Machine-learning estimates, not calculations

| compound | functional | remark | W_sep [J m-2] |
|---|---|---|---|
| rhombohedral ScCl3 (0001)/InSe (0001) (P63/mmc) stack | surrogate r2SCAN+rVV10 | - | 0.18 |
| Fm-3m Au(111) on Cmcm V2B3(010) | surrogate r2SCAN+rVV10 | - | 3.55 |
| cubic YZn (100)/tetragonal BaMoO4 (001) stack | surrogate r2SCAN+rVV10 | this method failed a lab check: work of separation | 1.69 |
| orthorhombic BaPd (010)/hexagonal TaSi2 (10-10) stack | surrogate r2SCAN+rVV10 | - | 1.88 |
| bct Pa (110)/cubic ZnS (110) stack | surrogate r2SCAN+rVV10 | this method failed a lab check: work of separation | 2.09 |
| α-Ti3SiC2 (10-12)/orthorhombic PtSi (100) stack | surrogate r2SCAN+rVV10 | - | 2.78 |
| hexagonal NbN (10-11)/tetragonal Pt2Si (100) stack | surrogate r2SCAN+rVV10 | - | 3.47 |
| orthorhombic SiS2 (010)/rhombohedral BiI3 (01-12) stack | surrogate r2SCAN+rVV10 | - | 0.2 |
| Pm-3m HoRh(111) on Fm-3m DyH2(111) | surrogate r2SCAN+rVV10 | - | 2.05 |
| hexagonal LiPd (0001)/monoclinic Nb2Se (001) stack | surrogate r2SCAN+rVV10 | - | 1.78 |
| tetragonal Sr2Nb5O9 (001)/tetragonal V3B2 (100) stack | surrogate r2SCAN+rVV10 | - | 3 |
| hexagonal CdS (0001)A/tetragonal Rb2HgO2 (101) stack | surrogate r2SCAN+rVV10 | - | 0.65 |